According to ML-DFT (r2SCAN), the (131) surface of La3As2Ag3In (Amm2) has a γ_surf of 0.88 J m⁻².

At the ML-r2SCAN+rVV10 level, hexagonal LaCu2 (10-11)/orthorhombic TiGe2 (001), fit 4 (remark: this method failed a lab check) shows a work of separation of 2.52 J m⁻².

At the ML-r2SCAN+rVV10 level, TiO(NO3)2 (P21/c) shows an estimated bandgap of 3.06 eV.

At the ML-HSE06 with spin–orbit coupling level, the Cd0.9375Mg0.0625Se0.5625Te0.4375/AlSb0.375As0.625 heterojunction on a (110) GaSb substrate (remark: this method failed a lab check) shows a conduction-band edge of AlAs0.625Sb0.375 above that of Cd0.9375Mg0.0625Se0.5625Te0.4375 of 0.58 eV.

According to ML-DFT (r2SCAN), tetragonal NdMg11 (I4_1/amd) has a bulk modulus of 41.1 GPa.

According to ML-r2SCAN+rVV10, glassy Al–Si–O–N (25.5 at.% Al, 15 at.% Si, 42.3 at.% O and 17.3 at.% N) (remark: a learned potential made the glass) has a formation energy of -2.51 eV per atom.

At the ML-r2SCAN+rVV10 with HSE06 band edges level, an orthorhombic Li2PdO2 (011)/rhombohedral InSe (0001) stack shows a valence-band edge of Li2PdO2 above that of InSe of 0.20 eV.

At the ML-DFT (r2SCAN) level, CsBS2 (Immm) shows an estimated bandgap of 3.02 eV.

At the ML-DFT (r2SCAN) level, a monoclinic Al5Fe2Cu2O12(10-1) slab (C2) shows a sulfur adsorption energy calculated with the r²SCAN functional of -0.21 eV.

At the ML-hybrid DFT (HSE06) level, Mg on S's site in Sr2Mg3S5 (C2/m) (remark: further charges may be stable) shows a (+1/0) defect level above the top of the valence band of 2.91 eV.

According to ML-GW (G0W0 from r2SCAN), orthorhombic Tb2Pr6Mg3W3O24 (Cmcm) (remark: 4f levels left out) has an estimated bandgap of 4.80 eV.

According to ML-r2SCAN+rVV10, rhombohedral BiAsS3 (R3m) has an electron effective mass m* of 0.266 mₑ.

At the ML-r2SCAN on a learned potential's paths level, migration of the Ca vacancy in trigonal Ca5Nb4S15 (P-3c1) (ion charge: 2, path: the easiest) shows a migration energy ΔE_m of 0.80 eV.

At the ML-r2SCAN+rVV10 level, glassy GeAsTe (atomic ratio Ge:As:Te = 8:30:62) (remark: a learned potential made the glass) shows a volumetric mass density of 5.37 g/cm³.

According to ML-r2SCAN+rVV10, Y4Ta2Te6IrSe2 (P-6m2) has a shear modulus μ of 41.0 GPa.

According to ML-DD-r2SCANH with spin-orbit coupling, orthorhombic Rb4Zr3I3Br7 (Pmmm) has an estimated bandgap of 1.51 eV.

At the ML-DD-RSH-CAM level, K on Ba's site in BaIn2Si3O10 (P21/m) (remark: further charges may be stable) shows a (+1/0) defect level above the top of the valence band of 0.83 eV.

According to ML-hybrid DFT (HSE06), orthorhombic Pb2CeZrO6 (Pmma) has an estimated bandgap of 2.68 eV.

According to ML-DFT (r2SCAN), crystalline HfNbN2 on amorphous Al2O3 with 2 O/nm² between them (remark: a learned potential made the glass) has a W_sep (unrelaxed) of 3.56 J m⁻².

At the ML-DFT (r2SCAN) level, monoclinic AuGaSiO5 (P2/m) (300 K) shows an isotopically pure lattice thermal conductivity of 11.8 W/mK.

According to ML-DFT (r2SCAN), an orthorhombic Ba8Cu3Sc4N5(010) slab (Immm) has an electron work function of 2.33 eV.

At the ML-DFT (r2SCAN) level, a perovskite ScRhO3(100) slab shows an IP of 5.01 eV.

According to ML-r2SCAN with hybrid band edges, monolayer WS2 covered by amorphous B0.6Sm0.4O1.5 (remark: a learned potential made the glass; this method failed a lab check; 4f levels left out) has a conduction-band edge of B0.6Sm0.4O1.5 above that of WS2 of 2.86 eV.

According to ML-DFT (r2SCAN), ScB12 on Ge(001) has an interfacial energy σ of 1.52 J m⁻².

According to ML-r2SCAN with HSE06's shift, glassy SnGeAsTe (atomic ratio Sn:Ge:As:Te = 11:39:25:25) (remark: a learned potential made the glass; this method failed a lab check) has an estimated Tauc band gap of 0.27 eV.

According to ML-r2SCAN+rVV10 with HSE06 band edges, a hexagonal Na3As (0001)/cubic ScN (100) stack has a valence-band edge of Na3As above that of ScN of 0.37 eV.

According to ML-r2SCAN+rVV10, the VTe2/monolayer SnS contact has a W_ad (unrelaxed) of 0.35 J m⁻².

At the ML-DFT (r2SCAN) level, Cu7Zn2Al (Cmmm) shows a shear modulus μ of 41.3 GPa.

At the ML-r2SCAN+U and HSE06 level, MnVBiO6 (C2) shows an optical dielectric constant of 6.86.

At the ML-r2SCAN+rVV10 level, the Re (0001)/monolayer InSe contact shows a W_ad (unrelaxed) of 2.33 J m⁻².

According to ML-r2SCAN with HSE06's shift, glassy Ti–Al–O–N (32.7 at.% Ti, 7.7 at.% Al, 25 at.% O and 34.6 at.% N) (remark: a learned potential made the glass; this method failed a lab check) has an estimated Tauc band gap of 2.93 eV.

At the ML-DFT (r2SCAN) level, Tc2Re3C (P-3m1) shows a bulk modulus of 367 GPa.